ML estimates for known or invented materials (not calculations)

GeSb4Te6S (P-3m1) by ML-r2SCAN and r2SCAN+rVV10 => static k value 204
BiOAt (P4/nmm) by ML-DFT-r2SCAN => static k value 48.8